{"compound": "Yb2Pd2Pb2Se7", "space_group": "P2/c", "system": "(010) surface", "method": "ML-RPBE", "adsorption energy of O by RPBE [eV]": 1.42}
{"compound": "Ni15GeBi3Te2S32", "space_group": "#189", "system": "(11-20) surface", "method": "ML-RPBE", "adsorption energy of H by RPBE [eV]": -0.37}
{"compound": "CaPtBi2", "space_group": "#129", "system": "(001) surface", "method": "ML-DFT (r2SCAN)", "adsorption energy of CO by r2SCAN [eV]": -0.67}
{"compound": "Nb11Al4", "space_group": "P2/m", "system": "(100) surface", "method": "ML-RPBE", "adsorption energy of H by RPBE [eV]": -0.85}
{"compound": "Fe2GeAs3", "space_group": "#115", "system": "(001) surface", "method": "ML-DFT (r2SCAN)", "adsorption energy of H by r2SCAN [eV]": -0.24}
{"compound": "Zr8C2As3", "space_group": "#12", "system": "(201) surface", "method": "an ML model of the study of adsorption in HSE06+D4 (starting from r2SCAN's structures)", "adsorption energy of OH by HSE06+D4 [eV]": -2.80}
{"compound": "Ti3Nb8C7S", "space_group": "#216", "system": "(111) surface", "method": "ML-DFT (r2SCAN)", "adsorption energy of H by r2SCAN [eV]": -1.21}
{"compound": "Gd3Cu4Sn4", "space_group": "Immm", "system": "(112) surface", "method": "ML-RPBE", "adsorption energy of N by RPBE [eV]": -0.36}
{"compound": "Co3Mn2Te4", "space_group": "#84", "system": "(100) surface", "method": "ML-DFT (r2SCAN)", "adsorption energy of CO by r2SCAN [eV]": -0.98}
{"compound": "TaRh4Pt7", "space_group": "#2", "system": "(001) surface", "method": "an ML model of the study of adsorption in HSE06 (starting from r2SCAN's structures)", "adsorption energy of H by HSE06 [eV]": -0.58}
{"compound": "RaNiPt2O6", "space_group": "#65", "system": "(130) surface", "method": "ML-RPBE", "adsorption energy of C by RPBE [eV]": 2.84}
{"compound": "VMo4Al", "space_group": "C2/m", "system": "(010) surface", "method": "ML-RPBE", "adsorption energy of OH by RPBE [eV]": -1.31}
{"compound": "Cs2RbP3H3Se9", "space_group": "#12", "system": "(13-1) surface", "method": "ML-RPBE", "adsorption energy of O by RPBE [eV]": 1.30}
{"compound": "PVSe2", "space_group": "P21/c", "system": "(100) surface", "method": "ML-RPBE", "adsorption energy of H by RPBE [eV]": 0.58}
{"compound": "InSb2Te3", "space_group": "#12", "system": "(10-1) surface", "method": "an ML model of the study of adsorption in HSE06+D4 (starting from r2SCAN+rVV10's structures)", "adsorption energy of O by HSE06+D4 [eV]": 0.99}
{"compound": "Fe5Ir3", "space_group": "Cmmm", "system": "(221) surface", "method": "ML-RPBE", "adsorption energy of OH by RPBE [eV]": -0.39}
{"compound": "GeSi2O6", "space_group": "#12", "system": "(10-1) surface", "method": "an ML model of the study of adsorption in HSE06+D4 (starting from r2SCAN's structures)", "adsorption energy of OH by HSE06+D4 [eV]": 1.84}
{"compound": "Tb2Sc2SnSiO", "space_group": "#12", "system": "(100) surface", "method": "ML-RPBE", "adsorption energy of N by RPBE [eV]": -1.03}
{"compound": "Ru2CrSn", "space_group": "#225", "system": "(110) surface", "method": "ML-RPBE", "adsorption energy of C by RPBE [eV]": 1.50}
{"compound": "K2LiFeO3", "space_group": "Cmme", "system": "(110) surface", "method": "an ML model of the study of adsorption in HSE06 (starting from r2SCAN's structures)", "adsorption energy of H by HSE06 [eV]": -0.45}
{"compound": "CrCo11GeRh3", "space_group": "#194", "system": "(10-10) surface", "method": "ML-RPBE", "adsorption energy of CO by RPBE [eV]": -1.50}
{"compound": "Fe2Rh3Si", "space_group": "P-3m1", "system": "(10-14) surface", "method": "ML-RPBE", "adsorption energy of HCOO by RPBE [eV]": -1.31}
{"compound": "Ni5AgAl4", "space_group": "P4/mmm", "system": "(110) surface", "method": "ML-RPBE", "adsorption energy of O by RPBE [eV]": -0.38}
{"compound": "Sc2GeSe5", "space_group": "#55", "system": "(100) surface", "method": "an ML model of the study of adsorption in HSE06 (starting from r2SCAN+rVV10's structures)", "adsorption energy of CO by HSE06 [eV]": -0.39}
{"compound": "FeGa2SnO6", "space_group": "P1", "system": "(121) surface", "method": "an ML model of the study of adsorption in HSE06 (starting from r2SCAN's structures)", "adsorption energy of CO by HSE06 [eV]": -0.65}
{"compound": "MoRh3", "space_group": "#187", "system": "(10-10) surface", "method": "ML-RPBE", "adsorption energy of OH by RPBE [eV]": -0.30}
{"compound": "Li4Bi3P3H6Pd9", "space_group": "#166", "system": "(10-17) surface", "method": "an ML model of the study of adsorption in HSE06 (starting from r2SCAN's structures)", "adsorption energy of H by HSE06 [eV]": -0.19}
{"compound": "LiPd2Be13B2", "space_group": "#38", "system": "(122) surface", "method": "ML-RPBE", "adsorption energy of N by RPBE [eV]": -1.58}
{"compound": "Ti4Ag4S3", "space_group": "#164", "system": "(0001) surface", "method": "ML-DFT (r2SCAN)", "adsorption energy of F by r2SCAN [eV]": -0.34}
{"compound": "Ru3PtSb8", "space_group": "#10", "system": "(110) surface", "method": "ML-RPBE", "adsorption energy of H by RPBE [eV]": -0.15}
{"compound": "PdIn4", "space_group": "#123", "system": "(102) surface", "method": "an ML model of the study of adsorption in HSE06 (starting from r2SCAN's structures)", "adsorption energy of H by HSE06 [eV]": 0.24}
{"compound": "Ca3O2", "space_group": "R-3m", "system": "(01-18) surface", "method": "ML-DFT (r2SCAN)", "adsorption energy of F by r2SCAN [eV]": -3.47}